crystal; symmetry; functional; remark; result
non-crystalline CoFeB (atomic ratio Co:Fe:B = 43:43:14); -; ML-DFT-r2SCAN; "a learned potential made the glass; the modulus is about 15% above a fully relaxed glass's"; Young's modulus (Y) 167 GPa
Dy3S2Cl5 (111) surface; Pnma, No. 62; ML-r2SCAN+D4; -; surface energy σ 0.48 J/m^2